| compound | symmetry | theory | η_max of an ideal 0.5 μm thick solar cell (direct transitions only) [%] |
|---|---|---|---|
| Li₃CaBr₃F₃ | P2₁/c, monoclinic | ML-r2SCAN+U shifted to the HSE06 gap | 9 |
| KSr₂Nb₃O₁₀ | P4/mmm, tetragonal | ML-r2SCAN shifted to the HSE06 gap | 0 |
| Tutton salt Tl₂Ni(SO₄)₂·6H₂O | - | ML-r2SCAN+U shifted to the HSE06 gap | 0 |
| CaAg₂CF₈ | Pmmm, orthorhombic | ML-r2SCAN shifted to the HSE06 gap | 0 |
| Ra2ZnAs2 | Ibam | ML-r2SCAN+rVV10 shifted to the HSE06 gap | 28 |
| Y₄N₂Po₂Se | C2/m, monoclinic | ML-r2SCAN shifted to the HSE06 gap | 20 |
| CaBe₂H₆ | C2/c, monoclinic | ML-r2SCAN shifted to the HSE06 gap | 0 |
| Na2Np5GaS10 | Cmmm | ML-r2SCAN+rVV10 shifted to the HSE06 gap | 28 |
| HgCaBr₄ | P4̄m2, tetragonal | ML-r2SCAN+rVV10 shifted to the HSE06 gap | 3 |
| NaCe(CO₃)₂ | Pmc2₁, orthorhombic | ML-r2SCAN+U shifted to the HSE06 gap | 0 |
| Pt₃MnF₈ | Cm, monoclinic | ML-r2SCAN+U shifted to the HSE06 gap | 21 |
| KPbF₅ | C2/c, monoclinic | ML-r2SCAN shifted to the HSE06 gap | 0 |
| B₃₀H₁₈N₄ | P1̄, triclinic | ML-r2SCAN+rVV10 shifted to the HSE06 gap | 0 |
| CsMgTlTe | F4̄3m, cubic | ML-r2SCAN+rVV10 shifted to the HSE06 gap | 21 |
| K₂AuAsSe₄ | P2₁/m, monoclinic | ML-r2SCAN+rVV10 shifted to the HSE06 gap | 23 |
| BaZr(VO₄)₂ | P3̄, trigonal | ML-r2SCAN shifted to the HSE06 gap | 0 |
| Ac₂ZnRuO₆ | R3̄, rhombohedral | ML-r2SCAN shifted to the HSE06 gap | 21 |
| Cs₃BrF₃ | P1̄, triclinic | ML-r2SCAN shifted to the HSE06 gap | 0 |
| SnGe4O(AsO4)6 | R-3 | ML-r2SCAN+rVV10 shifted to the HSE06 gap | 0 |
| AgCr₃O₄ | P4₂/m, tetragonal | ML-r2SCAN shifted to the HSE06 gap | 15 |
| TiNbO4 | P21/c | ML-r2SCAN+U shifted to the HSE06 gap | 25 |
| P5H12ClF3O2 | P21 | ML-r2SCAN+rVV10 shifted to the HSE06 gap | 0 |
| Ba₂GdCr₂GaO₇ | Ima2, orthorhombic | ML-r2SCAN shifted to the HSE06 gap | 8 |
| Ga₆Fe₄MoS₄O₁₂ | P1, triclinic | ML-r2SCAN+U shifted to the HSE06 gap | 9 |